Properties predicted by machine learning for known or invented materials

* Mg2In2O5 (R3m), (11-20) surface, from the bulk band edges: ML-DFT-HSE06 ionization potential (IP) 6.55 eV
* SiSe3 (P21/m), (100) surface, from the bulk band edges: ML-DFT-HSE06 ionization potential (IP) 5.66 eV
* Mg3MnH7 (P63/mmc), (10-10) surface, from the bulk band edges: ML-DFT-r2SCAN ionization potential (IP) 3.73 eV
* BaLaMnO4 (Pnma), (101) surface, from the bulk band edges: ML-DFT-HSE06 ionization potential (IP) 4.28 eV
* orthorhombic P₂₀H₄₈C₁₀O (Aea2, no. 41), (010) surface, from the bulk band edges: ML-r²SCAN+U ionization potential (IP) 5.18 eV
* BaGe2 (Pnma), (001) surface, from the bulk band edges: ML-DFT-r2SCAN ionization potential (IP) 3.00 eV
* orthorhombic Ga₂Sc₄S₉ (C222₁, no. 20), (011) surface, from the bulk band edges: ML-DFT-HSE06 ionization potential (IP) 6.75 eV
* tetragonal FeAg₂I₄ (I4̄2m, no. 121), (301) surface, from the bulk band edges: ML-DFT-r2SCAN ionization potential (IP) 5.96 eV
* Cs2HfMg2Ta4O15 (P-1), (01-1) surface, from the bulk band edges: ML-DFT-r2SCAN ionization potential (IP) 5.84 eV
* monoclinic Be₂MgSe₃ (Cc, no. 9), (010) surface, from the bulk band edges: ML-DFT-HSE06 ionization potential (IP) 6.42 eV
* orthorhombic calcium chlorite (Ccce, no. 68), (130) surface, from the bulk band edges: ML-DFT-HSE06 ionization potential (IP) 7.19 eV
* monoclinic SnHgAg₂Te₂Se₂ (C2, no. 5), (100) surface, from the bulk band edges: ML-DFT-HSE06 ionization potential (IP) 5.24 eV
* tetragonal IrPN₂ (I4̄2d, no. 122), (110) surface, from the bulk band edges: ML-DFT-HSE06 ionization potential (IP) 5.70 eV
* hexagonal cesium cadmium triiodide (P6₃/mmc, no. 194), (112̄0) surface, from the bulk band edges: ML-r²SCAN+U+rVV10 ionization potential (IP) 6.04 eV
* monoclinic ordered ZnGeAs₀.₅P₁.₅ (C2, no. 5), (101̄) surface, from the bulk band edges: ML-DFT-HSE06 ionization potential (IP) 5.53 eV
* orthorhombic gadolinium orthogallate (Pnma, no. 62), (100) surface, from the bulk band edges: ML-r²SCAN+U ionization potential (IP) 7.04 eV
* NaNpO(PO4) (C2/c), (001) surface, from the bulk band edges: ML-DFT-HSE06 ionization potential (IP) 6.58 eV
* CaCrO4 (Cmcm), (221) surface, from the bulk band edges: ML-DFT-r2SCAN ionization potential (IP) 7.84 eV
* cubic MnMg₃Se₄ (P4̄3m, no. 215), (100) surface, from the bulk band edges: ML-DFT-HSE06 ionization potential (IP) 7.20 eV
* rhombohedral strontium cyanamide (R3̄m, no. 166), (123̄2) surface, from the bulk band edges: ML-DFT-HSE06 ionization potential (IP) 5.18 eV
* rhombohedral molybdenum(III) oxide (R3̄, no. 148), (213̄4) surface, from the bulk band edges: ML-DFT-HSE06 ionization potential (IP) 4.97 eV
* tetragonal Pb₉Sn₁₂Zr₂O₄₀ (P4₂/mnm, no. 136), (100) surface, from the bulk band edges: ML-DFT-HSE06 ionization potential (IP) 6.33 eV
* cubic Ba₂GeTeO₆ (Fm3̄m, no. 225), (111) surface, from the bulk band edges: ML-r²SCAN+U ionization potential (IP) 3.77 eV
* Rb2MoSe4 (Pnma), (101) surface, from the bulk band edges: ML-DFT-r2SCAN ionization potential (IP) 5.06 eV
* monoclinic WBiGaLiO₆ (C2, no. 5), (221̄) surface, from the bulk band edges: ML-DFT-HSE06 ionization potential (IP) 5.31 eV
* monoclinic Ag₂SrGeCl₈ (P2/m, no. 10), (010) surface, from the bulk band edges: ML-DFT-r2SCAN ionization potential (IP) 6.32 eV
* orthorhombic IrTaSe₄ (Pmn2₁, no. 31), (010) surface, from the bulk band edges: ML-DFT-HSE06 ionization potential (IP) 5.60 eV
* Li16Fe8CrB7O32 (P1), (112) surface, from the bulk band edges: ML-DFT-HSE06 ionization potential (IP) 6.24 eV
* triclinic LuAgSb₂S₆ (P1̄, no. 2), (011) surface, from the bulk band edges: ML-DFT-HSE06 ionization potential (IP) 5.70 eV
* trigonal H₄Al₃Ge₃O₁₂Br (P3, no. 143), (101̄0) surface, from the bulk band edges: ML-DFT-HSE06 ionization potential (IP) 8.66 eV
* orthorhombic ordered Ba₁.₅Ca₀.₅Ge (Ibam, no. 72), (010) surface, from the bulk band edges: ML-DFT-HSE06 ionization potential (IP) 1.98 eV
* wurtzite-stannite HgCu₂SiS₄, (120) surface, from the bulk band edges: ML-DFT-HSE06 ionization potential (IP) 5.72 eV